Task: estimate the ML-r²SCAN result for cubic Fe₂Hf₆N (Fm3̄m, No. 225).
Answer: elastic constant (C11) 239 GPa